Machine-learning estimates, not calculations

MoN(10−11) (δ-MoN type) covered by TiAl(101) by ML-estimated r²SCAN+rVV10 (remark: this method has passed no lab check, and failed one on pairs that react) -> work of separation 3.9 J/m²
V2AlC(0001)/Ca2Al2O5(010) interface by ML-estimated r²SCAN+rVV10 (remark: this method failed a lab check: work of separation) -> work of separation 2.4 J/m²
Au(100)/VNi3(101) interface by ML-estimated r²SCAN+rVV10 -> work of separation 3.8 J/m²
LaNi2(110)/LaZn(110) interface by ML-estimated r²SCAN+rVV10 -> work of separation 2.3 J/m²